Surrogate-model predictions

Crystal  Case  Functional  Fixed-charge binding energy for Ca_Hf(0) + Ca_Hf(0) → Ca_Hf–Ca_Hf(0) [eV]
monoclinic HfO2  Ca at a Hf site next to Ca on the Hf site  ML-HSE06  0.58